Q: What does ML-r²SCAN give for a neutral In vacancy in ordered Sc₁.₅In₀.₅N (space group P6₃/mmc, No. 194) (at the In-rich extreme)?
A: The E_form is 2.18 eV.

Task: estimate the ML-r²SCAN result for a neutral Ag vacancy in Cr₂AgSe (space group Cmcm, No. 63) (at the Ag-rich extreme).
Answer: E_form 0.53 eV